Q: What does ML-r2SCAN meta-GGA give for Na6Mg8Ag5Sb2Te15 in P-62m?
A: The colour CIELAB (L*) is 60.7.

Q: What does ML-r2SCAN meta-GGA give for tetragonal Sc-Cu-Ga compound ScCuGa$_2$ in P4/mmm?
A: The colour CIELAB (L*) is 79.0.

Task: estimate the ML-r2SCAN meta-GGA result for orthorhombic La-Mg-Mo compound La$_2$Mg$_5$Mo$_5$ in Pmmm.
Answer: colour CIELAB (L*) 81.4

Task: estimate the ML-r2SCAN meta-GGA result for tetragonal barium magnesium vanadium silicide (Ba$_3$Mg$_{13}$V$_2$Si$_9$) in P4mm.
Answer: colour CIELAB (L*) 75.5

Task: estimate the ML-r²SCAN+rVV10 result for trigonal Ni7 Pt1 Ru7 Sr14 Te5 in P3.
Answer: colour CIELAB (L*) 70.1

Task: estimate the ML-r2SCAN meta-GGA result for LaAuGe3 in R-3m.
Answer: colour CIELAB (L*) 80.3

Task: estimate the ML-r²SCAN+rVV10 result for monoclinic palladium iridium selenide (PdIr$_3$Se$_8$) in C2/m.
Answer: colour CIELAB (L*) 74.2

Q: What does ML-r2SCAN meta-GGA give for rhombohedral Sc-Pd-Zn compound Sc$_3$Pd$_8$Zn in R3m?
A: The colour CIELAB (L*) is 81.5.

Task: estimate the ML-r2SCAN meta-GGA result for trigonal Ag1 Ba1 Ti1 Zn2 Zr1 in P$\bar{3}$m1.
Answer: colour CIELAB (L*) 78.0

Task: estimate the ML-r2SCAN meta-GGA result for orthorhombic Be-Sn compound BeSn in Cmcm.
Answer: colour CIELAB (L*) 84.8

Task: estimate the ML-r2SCAN meta-GGA result for cubic Ca-Ni compound Ca$_8$Ni in Fm$\bar{3}$m.
Answer: colour CIELAB (L*) 87.7

Task: estimate the ML-r2SCAN meta-GGA result for ThAlAs2Rh2 in P21/m.
Answer: colour CIELAB (L*) 73.4

Q: What does ML-r2SCAN meta-GGA give for Y2Ir3Sn5 in Ibam?
A: The colour CIELAB (L*) is 71.7.

Q: What does ML-r2SCAN meta-GGA give for tetragonal Nb-Zn-Fe compound Nb$_6$ZnFe in P4/mmm?
A: The colour CIELAB (L*) is 83.7.

Task: estimate the ML-r2SCAN meta-GGA result for tetragonal Ti-Ir-Au-Zn compound TiIrAuZn in I$\bar{4}$m2.
Answer: colour CIELAB (L*) 79.0

Task: estimate the ML-r2SCAN meta-GGA result for cubic Mo-V compound Mo$_3$V in Fm$\bar{3}$m.
Answer: colour CIELAB (L*) 81.6